These calculated values have been blurred a little, so none is exact.

The entry for Zn migration by the interstitial mechanism in AlAs (F-43m, zinc-blende, charge +2) records the approximate HSE06 energy barrier for three-dimensional migration as 1.58 eV.
Next is vacancy-assisted diffusion of substitutional P on N sites in β-silicon nitride (charge state +1) (remark: At the highest saddle the closed shell isn't the lowest electronic state), where approximate r²SCAN puts the migration energy along [0 0 1] at 4.98 eV.
Our approximate r²SCAN estimate of the ΔE_m for migration in the (0 0 1) plane for Au migration by the interstitial mechanism in SiC (P63mc, 4H, charge +1) is about 1.33 eV.
Q: What is the approximate r²SCAN energy barrier for three-dimensional migration for Sb diffusing interstitially in bixbyite indium(III) oxide (charge state +3) (remark: In r2SCAN a form with the displaced host atom further from the guest, or the host further rearranged, lies up to 0.4 eV below the lowest compact form)? A: about 0.83 eV.
For the ΔE_m for migration in the (0 0 1) plane for Pd diffusing interstitially in ordered zinc-blende InGaAs2 (charge state 0), the approximate r²SCAN value is about 0.01 eV.
